1. amorphous Ge25Sb14Te61: ML-r2SCAN+D3 (remark: a learned potential made the glass) energy of formation per atom 0.03 eV/atom
2. CaTiB glass (atomic ratio Ca:Ti:B = 54:42:4): ML-r2SCAN (remark: a learned potential made the glass) volumetric mass density 2.31 g cm⁻³
3. Ba3Pd2O5 (Immm), at 300 kelvin: ML-r2SCAN isotopically pure lattice thermal conductivity 4.0 W m-1 K-1
4. Ge(110)/W2B interface: ML-r2SCAN with HSE06 band edges (remark: this method failed a lab check) n-type Schottky barrier height 0.46 eV
5. ZrCuSi2 (P4/nmm), neutral V_{Cu} center, in the copper-rich limit: ML-r2SCAN E_f 1.43 eV
6. In0.25Ga0.75As0.5Sb0.5/InxGa1−xP (x = 0.8125) heterojunction, coherently strained to (001)-oriented AlP0.25Sb0.75: ML-HSE06 with spin–orbit coupling (remark: this method failed a lab check) barrier height for holes going from In0.25Ga0.75As0.5Sb0.5 to In0.8125Ga0.1875P 0.64 eV
7. Hf8ON7 (Fm-3m), neutral O vacancy, O-rich: ML-r2SCAN E_f 4.76 eV
8. TcGaGe (I4/mmm): ML-r2SCAN E_f -0.16 eV/atom
9. SrIr2In5 (Immm): ML-r2SCAN bulk elastic modulus 71 GPa
10. KTaO3/CaTiO3 heterojunction, coherently strained to (001)-oriented LaScO3: an ML model of a dielectric-dependent hybrid with spin–orbit coupling (remark: this method failed a lab check) barrier height for electrons going from KTaO3 to CaTiO3 0.07 eV
11. Ca2Be2Cu4Si3S12 (011) surface (P2_1), from the bulk band edges: ML-r2SCAN+rVV10 E_vac − E_VBM 5.41 eV
12. ordered Sr0.5Ca0.5Se (P4/nmm), As_{Se} center, defect formation energy minimized over growth conditions: ML-r2SCAN+rVV10 with HSE06 band edges (remark: further charges may be stable) formation energy (EF = Eg/2) 0.73 eV
13. a-SiO2/(Bi,Sn)Ox/a-HfO2 (Bi:Sn = 75:25 in the interlayer): ML-r2SCAN (remark: a learned potential made the glass; this method failed a lab check; the HfO2 is largely crystalline) threshold-voltage change (ΔVTH) -0.538 V
14. BiInSe3 (R3m), interstitial H: ML-HSE06 (remark: further charges may be stable) (+/0) CTL above the VBM 1.22 eV
15. Fm-3m Ir(111) on P43212 ZnP2(001): ML-r2SCAN+rVV10 (remark: this method failed a lab check) work of separation W_sep 2.42 J m-2
16. BaCuCo2F8 (P-1): ML-HSE06 predicted band gap 3.47 eV
17. F impurity in Cu at T = 850 K: ML-r2SCAN free energy change per solute atom on segregation from the bulk to grain boundaries -0.90 eV
18. ReSc2SnO6 (R3), at 300 kelvin: ML-r2SCAN+U isotopically pure lattice thermal conductivity 5.7 W m-1 K-1
19. NiAl(110) on SrMoO4(112) (scheelite structure): ML-r2SCAN+rVV10 with HSE06 band edges n-type Schottky barrier height 0.85 eV
20. Sr0.5Pb0.5TiO3/Ca0.5Pb0.5SnO3 on SrSn0.25Ti0.75O3(001): an ML model of a dielectric-dependent hybrid with spin–orbit coupling (remark: this method failed a lab check) barrier height for electrons going from Sr0.5Pb0.5TiO3 to Ca0.5Pb0.5SnO3 0.64 eV
21. Cr in Pd at 550 K: ML-r2SCAN free energy change per solute atom on segregation from the bulk to grain boundaries -0.06 eV
22. Ti4NbCa4 (101) surface (I4/m): ML-r2SCAN E_vac − EF 2.84 eV
23. Sn–In–Si–O glass (18.3 at.% Sn, 11.6 at.% In, 5.3 at.% Si and 64.7 at.% O): ML-r2SCAN (remark: a learned potential made the glass) static relative permittivity 13.5
24. ZrSc3Ti2N4 (P-4m2): ML-r2SCAN room-temperature resistivity 37.7 μΩ cm